Estimated by a model fitted to DFT

crystal  symmetry  system  theory  remark  result
crystalline InGaZnO4, with Ga and Zn ordered in rows  -  Na on In's site next to S on O's site  estimated HSE06  shallow levels aren't counted  CBM-referenced depth of ε(+2/0) 1.47 eV
bixbyite In2O3  -  nearest-neighbor pair of Fe replacing an In atom and Al substituting for In  ML-estimated HSE06  shallow levels aren't counted  transition level below conduction band (+1/0) 1.96 eV
cubic Y2O3  -  Na_Y-Zr_Y pair  surrogate HSE06  shallow levels aren't counted  E_C − ε(+1/0) 4.91 eV
monoclinic HfO2  -  extra Cr atom between lattice sites and C on the O sublattice on neighbouring sites  surrogate HSE06  shallow levels aren't counted  +8/+6 transition level relative to the CBM (downward) 4.14 eV
diamond cubic Si  Fd-3m  interstitial Cr next to interstitial H  ML-estimated HSE06  shallow levels aren't counted  transition level below conduction band (+1/0) 0.9 eV
BN  F-43m  Li on B's site next to Y on B's site  surrogate HSE06  shallow levels aren't counted  charge transition level (0/-1) below the conduction band minimum 4.02 eV
4H-SiC  P63mc  complex of Zn at a Si site and a Li atom at an interstitial site  ML-HSE06  shallow levels aren't counted  distance of the 0/-1 level below the conduction band 2.63 eV
diamond (C)  -  Cl_i defect in the first coordination shell of interstitial Fe  surrogate HSE06  shallow levels aren't counted  0/-1 level below the conduction band minimum 0.65 eV
wurtzite GaN  -  nearest-neighbor pair of interstitial N and W in place of one Ga atom  surrogate HSE06  shallow levels aren't counted  +1/0 level below the conduction band minimum 0.81 eV
rutile GeO2  -  Ni at a Ge site next to the Ge vacancy  ML-predicted HSE06  shallow levels aren't counted  CBM-referenced depth of ε(-3/-4) 1.38 eV
zinc-blende ZnS  -  Mg occupying one Zn site paired with the Si_S substitutional defect at nearest-neighbour distance  ML-HSE06  shallow levels aren't counted  distance of the 0/-1 level below the conduction band 1.8 eV
wurtzite BeO  P63mc  substitutional Si on the Be site as a nearest neighbour of N occupying one O site  surrogate HSE06  shallow levels aren't counted  transition level below conduction band (-1/-3) 0.66 eV
2H-WSe2  -  Ni_W-Ta_W pair  ML-HSE06  shallow levels aren't counted  distance of the 0/-1 level below the conduction band 1.31 eV